As1 K1 Pd1 Rb1 (space group Ama2)
functional: ML-r²SCAN+rVV10
shear modulus G: 8 GPa